{"formula": "crystalline YAlN₂ gate electrode on amorphous hafnium silicate, interfacial oxygen 4.5 nm⁻²", "xc": "ML-r2SCAN meta-GGA", "remark": "a learned potential made the glass; this method failed a lab check", "metal gate effective work function [eV]": 4.21}
{"formula": "crystalline NiRh gate electrode on amorphous alumina", "xc": "ML-r2SCAN meta-GGA", "remark": "a learned potential made the glass; this method failed a lab check", "metal gate effective work function [eV]": 4.98}
{"formula": "crystalline YTaC₂ gate electrode on amorphous silica", "xc": "ML-r2SCAN meta-GGA", "remark": "a learned potential made the glass; this method failed a lab check", "metal gate effective work function [eV]": 3.75}
{"formula": "crystalline Hf3TaN4 on amorphous HfSiO4", "xc": "ML-r2SCAN meta-GGA", "remark": "a learned potential made the glass; this method failed a lab check", "metal gate effective work function [eV]": 4.91}